Approximate values from a learned model:

Pa2As3Se (P4mm) was studied in ML-r2SCAN, where its elastic constant (C33) equals 180 GPa.
Ba2Lu2O5 (P4/mmm) was studied in ML-r2SCAN, where its elastic constant (C33) equals 165 GPa.
Nb3SCl7 (P3m1) was studied in ML-r2SCAN+rVV10 and r2SCAN, where its elastic constant (C33) equals 34 GPa.
AlRh5P (P4/mmm) was studied in ML-r2SCAN, where its elastic constant (C33) equals 342 GPa.
Within ML-r2SCAN, Ba3Gd4O9 (P63/mmc) is found to have an elastic constant (C33) of 191 GPa.
C14H24AuKN2O6W2 (P-1) was studied in ML-r2SCAN+rVV10, where its elastic constant (C33) equals 19 GPa.
Within ML-r2SCAN, Y2HfZrPd15Pt (P4/mmm) is found to have an elastic constant (C33) of 227 GPa.
Within ML-r2SCAN, Nb4Ga4GeN2 (R-3m) is found to have an elastic constant (C33) of 266 GPa.
ScCrFe4Si4O14 (Cm) was studied in ML-r2SCAN+U, where its elastic constant (C33) equals 225 GPa.
Within ML-r2SCAN, Mg4RhPd2Ag (R-3m) is found to have an elastic constant (C33) of 188 GPa.
Ba3Hf3Al2GaCu2 (R-3m) was studied in ML-r2SCAN, where its elastic constant (C33) equals 59 GPa.
Within ML-r2SCAN, Ca2ZrO4 (Pbca) is found to have an elastic constant (C33) of 214 GPa.